Surrogate-model predictions

1. CuAu3(100) on Hf(10-11): ML-r²SCAN+rVV10 work per unit area to separate the interface into two free surfaces 4.28 J m⁻²
2. cubic HfO2(111) on CaCrO4(100): ML-r²SCAN+rVV10 work per unit area to separate the interface into two free surfaces 1.01 J m⁻²
3. Be(10-10) on NiSi(001): ML-r²SCAN+rVV10 work per unit area to separate the interface into two free surfaces 3.04 J m⁻²
4. MoP(10-11) on PbS(111): ML-r²SCAN+rVV10 (remark: this method failed a lab check: work of separation) work per unit area to separate the interface into two free surfaces 1.02 J m⁻²
5. Ca2Pt3O8(0001) on InNbO4(010): ML-r²SCAN+rVV10 work per unit area to separate the interface into two free surfaces 0.83 J m⁻²
6. PrPt2(100) on TbMg(110): ML-r²SCAN+rVV10 work per unit area to separate the interface into two free surfaces 2.82 J m⁻²
7. Zn(0001) on GaP(111)B: ML-r²SCAN+rVV10 (remark: this method failed a lab check: work of separation) work per unit area to separate the interface into two free surfaces 1.46 J m⁻²
8. P6/mmm YbSi2(11-20) on Fm-3m PbSe(100): ML-r²SCAN+rVV10 (remark: this method failed a lab check: work of separation) work per unit area to separate the interface into two free surfaces 0.83 J m⁻²
9. PbBrF(001) on Ba3TiS5(001): ML-r²SCAN+rVV10 work per unit area to separate the interface into two free surfaces 0.71 J m⁻²
10. Fm-3m Al(111) on Pnma NdBO3(100): ML-r²SCAN+rVV10 (remark: this method failed a lab check: work of separation) work per unit area to separate the interface into two free surfaces 1.08 J m⁻²
11. I4/mcm Hf2Si(101) on Fm-3m Au(111): ML-r²SCAN+rVV10 work per unit area to separate the interface into two free surfaces 3.44 J m⁻²
12. TiAl3(112) on GaF3(01-12): ML-r²SCAN+rVV10 (remark: this method failed a lab check: work of separation) work per unit area to separate the interface into two free surfaces 1.02 J m⁻²
13. HoRh(110) on monoclinic MoO2(010): ML-r²SCAN+rVV10 work per unit area to separate the interface into two free surfaces 2.5 J m⁻²
14. SnO2(110) on K2SnCl6(110): ML-r²SCAN+rVV10 work per unit area to separate the interface into two free surfaces 0.52 J m⁻²
15. Pnnm CuSe2(010) on Pmc21 AlGaN2(100) [wurtzite (11-20)]: ML-r²SCAN+rVV10 (remark: this method failed a lab check: work of separation) work per unit area to separate the interface into two free surfaces 0.62 J m⁻²
16. cubic CdS(110) on Rb2Te(110): ML-r²SCAN+rVV10 work per unit area to separate the interface into two free surfaces 0.58 J m⁻²
17. 1T'-MoTe2(001) on GeS(100): ML-r²SCAN+rVV10 (remark: this method failed a lab check: work of separation) work per unit area to separate the interface into two free surfaces 0.33 J m⁻²
18. Gd2BiO2(101) on Cu2ZnGeS4(001): ML-r²SCAN+rVV10 (remark: this method failed a lab check: work of separation) work per unit area to separate the interface into two free surfaces 0.97 J m⁻²
19. P-3m1 ZrSe2(0001) on P21/c PrCuS2(001): ML-r²SCAN+rVV10 work per unit area to separate the interface into two free surfaces 0.35 J m⁻²
20. CoAl(110) on top of MoO2(−101): ML-r²SCAN+rVV10 (remark: this method has passed no lab check, and failed one on pairs that react) reversible work per unit area to separate the interface into two free surfaces 2.14 J m⁻²
21. P4/nmm ZrSiSe(001) on Fm-3m Al(100): ML-r²SCAN+rVV10 work per unit area to separate the interface into two free surfaces 0.51 J m⁻²
22. HfRu(110) on NaF(100): ML-r²SCAN+rVV10 (remark: this method failed a lab check: work of separation) work per unit area to separate the interface into two free surfaces 0.78 J m⁻²
23. Sr3SnO(100) on Au(111): ML-r²SCAN+rVV10 work per unit area to separate the interface into two free surfaces 2.06 J m⁻²
24. CuS(0001) on AgScO2(01-12): ML-r²SCAN+rVV10 (remark: this method failed a lab check: work of separation) work per unit area to separate the interface into two free surfaces 0.91 J m⁻²
25. P-3m1 Sc2C(10-10) on Fm-3m TaN(100): ML-r²SCAN+rVV10 work per unit area to separate the interface into two free surfaces 2.74 J m⁻²
26. P4/nmm Bi2OS2(001) on F-43m CdSe(100): ML-r²SCAN+rVV10 work per unit area to separate the interface into two free surfaces 0.32 J m⁻²
27. LaPb3(100) on LaSn3(100): ML-r²SCAN+rVV10 work per unit area to separate the interface into two free surfaces 1.77 J m⁻²
28. P4/mbm Nb3B2(100) on P63/mmc Zn(0001): ML-r²SCAN+rVV10 work per unit area to separate the interface into two free surfaces 3.02 J m⁻²
29. Al(100) on Mo2N(100): ML-r²SCAN+rVV10 work per unit area to separate the interface into two free surfaces 2.95 J m⁻²
30. Pt2Si(101) on rhombohedral Al2O3(01-12): ML-r²SCAN+rVV10 (remark: this method failed a lab check: work of separation) work per unit area to separate the interface into two free surfaces 1.15 J m⁻²
31. CoAl(110) on Bi2Al4O9(100): ML-r²SCAN+rVV10 (remark: this method failed a lab check: work of separation) work per unit area to separate the interface into two free surfaces 0.44 J m⁻²
32. Ti3SiC2(0001) on KBrO3(11-20): ML-r²SCAN+rVV10 (remark: this method failed a lab check: work of separation) work per unit area to separate the interface into two free surfaces 7.97 J m⁻²